amorphous Te₃₀As₂₈Ge₂₂Sb₂₀ by ML-r2SCAN+rVV10 (remark: a learned potential made the glass) => ΔE_form 0.09 eV per atom